ML estimates (not calculations).

ML-HSE06 + spin-orbit coupling gives the interface of Hg₀.₀₆₂₅Cd₀.₈₁₂₅Mg₀.₁₂₅S₀.₁₂₅Se₀.₈₇₅ with Hg₀.₁₂₅Mg₀.₈₇₅S₀.₂₅Se₀.₄₃₇₅Te₀.₃₁₂₅, coherently strained to (110)-oriented InAs₀.₆₂₅P₀.₃₇₅ (remark: this method failed a lab check) an electron barrier from the first layer into the second of 0.74 eV.

ML-HSE06 + spin-orbit coupling predicts that the interface of In₀.₀₆₂₅Ga₀.₉₃₇₅As with In₀.₃₁₂₅Ga₀.₆₈₇₅As₀.₆₈₇₅Sb₀.₃₁₂₅, coherently strained to (001)-oriented GaAs (remark: this method failed a lab check) has an electron barrier from the first layer into the second of -0.06 eV.

ML-HSE06 + spin-orbit coupling gives the interface of In₀.₅Al₀.₅As with AlAs₀.₃₁₂₅Sb₀.₆₈₇₅, coherently strained to (001)-oriented InAs₀.₅₆₂₅P₀.₄₃₇₅ (remark: this method failed a lab check) an electron barrier from the first layer into the second of 0.56 eV.

ML-HSE06 + spin-orbit coupling gives the interface of AlAs₀.₃₁₂₅Sb₀.₆₈₇₅ with AlAs₀.₁₈₇₅Sb₀.₈₁₂₅, coherently strained to (001)-oriented InP (remark: this method failed a lab check) an electron barrier from the first layer into the second of -0.01 eV.

ML-HSE06 + spin-orbit coupling predicts that the interface of In₀.₁₈₇₅Al₀.₃₁₂₅Ga₀.₅As with Cd₀.₇₅Mg₀.₂₅S₀.₅Se₀.₅, coherently strained to (001)-oriented In₀.₆₂₅Al₀.₃₇₅As (remark: this method failed a lab check) has an electron barrier from the first layer into the second of -0.20 eV.

ML-HSE06 + spin-orbit coupling gives the interface of Si with Hg₀.₁₂₅Zn₀.₈₇₅S₀.₁₂₅Se₀.₈₇₅, coherently strained to (110)-oriented In₀.₁₂₅Ga₀.₈₇₅As (remark: this method failed a lab check) an electron barrier from the first layer into the second of 0.11 eV.

ML-HSE06 + spin-orbit coupling predicts that Si0.375Ge0.625/Si0.75Ge0.25 on Ge(001) (remark: this method failed a lab check) has an electron barrier from the first layer into the second of -0.36 eV.

ML-HSE06 + spin-orbit coupling predicts that the interface of Al₀.₇₅Ga₀.₂₅P with GaAs₀.₃₁₂₅P₀.₆₈₇₅, coherently strained to (001)-oriented AlP₀.₈₁₂₅Sb₀.₁₈₇₅ (remark: this method failed a lab check) has an electron barrier from the first layer into the second of 0.45 eV.

ML-HSE06 + spin-orbit coupling gives the interface of InP with In₀.₂₅Ga₀.₇₅As₀.₂₅Sb₀.₇₅, coherently strained to (110)-oriented InP (remark: this method failed a lab check) an electron barrier from the first layer into the second of 0.24 eV.

ML-HSE06 + spin-orbit coupling gives the interface of GaAs₀.₈₇₅P₀.₁₂₅ with In₀.₂₅Ga₀.₇₅As₀.₆₂₅P₀.₃₇₅, coherently strained to (001)-oriented GaAs (remark: this method failed a lab check) an electron barrier from the first layer into the second of -0.10 eV.

ML-HSE06 + spin-orbit coupling gives the interface of In₀.₃₁₂₅Al₀.₆₈₇₅As₀.₃₁₂₅P₀.₃₇₅Sb₀.₃₁₂₅ with In₀.₆₈₇₅Ga₀.₃₁₂₅As₀.₉₃₇₅Sb₀.₀₆₂₅, coherently strained to (001)-oriented GaAs (remark: this method failed a lab check) an electron barrier from the first layer into the second of -0.65 eV.

ML-HSE06 + spin-orbit coupling gives the interface of In₀.₂₅Ga₀.₇₅As with In₀.₆₈₇₅Al₀.₁₂₅Ga₀.₁₈₇₅As₀.₃₁₂₅P₀.₆₈₇₅, coherently strained to (001)-oriented InP (remark: this method failed a lab check) an electron barrier from the first layer into the second of 0.31 eV.

ML-HSE06 + spin-orbit coupling gives the interface of Zn₀.₃₁₂₅Cd₀.₆₈₇₅Se with In₀.₂₅Al₀.₁₂₅Ga₀.₆₂₅As₀.₅Sb₀.₅, coherently strained to (001)-oriented InP (remark: this method failed a lab check) an electron barrier from the first layer into the second of 0.40 eV.

ML-HSE06 + spin-orbit coupling predicts that Al0.1875Ga0.8125As0.875P0.125/MgS0.625Se0.375 on InP(001) (remark: this method failed a lab check) has an electron barrier from the first layer into the second of 0.58 eV.

ML-HSE06 + spin-orbit coupling gives the interface of GaAs₀.₉₃₇₅P₀.₀₆₂₅ with AlAs, coherently strained to (001)-oriented InAs₀.₃₇₅P₀.₆₂₅ (remark: this method failed a lab check) an electron barrier from the first layer into the second of 0.42 eV.

ML-HSE06 + spin-orbit coupling gives the interface of Si₀.₈₁₂₅Ge₀.₁₈₇₅ with In₀.₁₂₅Al₀.₇₅Ga₀.₁₂₅P, coherently strained to (001)-oriented GaAs (remark: this method failed a lab check) an electron barrier from the first layer into the second of 0.29 eV.